We used a machine-learned model to estimate what the named method would give for every value below; these are not calculations or measurements. Some random noise has been added.

Method: ML-estimated HSE06; property: pair dissociation energy (energy needed to split the neutral pair into isolated neutral defects); structure: C substituting for S immediately neighbouring a single B interstitial in bulk 2H-MoS2; value: about 2.9 eV.
This section concerns the nearest-neighbour pair of a single Mo vacancy and a single Fe adatom in monolayer MoTe2 (remark: all defects neutral), whose defect-defect binding energy in ML-estimated HSE06 is about 2.4 eV.
Applied to SnO (P4/nmm) with one Si atom in place of a host Sn atom sitting right next to interstitial S, ML-estimated HSE06 gives the pair binding energy (energy of the isolated neutral defects minus that of the neutral pair) as 2.30 eV.
Next is a single Ge atom replacing B paired with the V_As defect at nearest-neighbour distance in zinc-blende BAs, where ML-estimated HSE06 puts the pair binding energy (neutral charge states, negative if unbound) at 3.13 eV.
Next is a complex of the Au interstitial and H at a site normally held by As at nearest-neighbour separation in zinc-blende GaAs (remark: all defects neutral), where ML-estimated HSE06 puts the binding energy at about 2.7 eV.
In this work, the binding energy (energy released when two neutral defects form a neutral pair) for a pair of adjacent defects in WSe2 (P63/mmc) comprising C at an interstitial site and S at an interstitial site at the ML-estimated HSE06 level is 0.0 eV.
The predicted pairwise binding energy for the Li interstitial and the N interstitial on neighbouring sites in zinc-blende GaSb (remark: all defects neutral), using ML-estimated HSE06, is 1.3 eV.
Density functional theory with ML-estimated HSE06 puts the binding energy (neutral pair relative to its separate neutral parts, positive if bound) for the Zn interstitial and a single Pd interstitial on neighbouring sites in quartz-type GeO2 at 1.81 eV.
For a pair of adjacent defects in quartz-type GeO2 comprising interstitial Cr and interstitial Au, the pair dissociation energy (energy needed to split the neutral pair into isolated neutral defects) expected from ML-estimated HSE06 is 2.30 eV.
According to ML-estimated HSE06, the binding energy (energy released when two neutral defects form a neutral pair) for the 1NN complex of Nb at an interstitial site with one Se atom in place of a host O atom in tetragonal SrTiO3 equals about 1.0 eV.
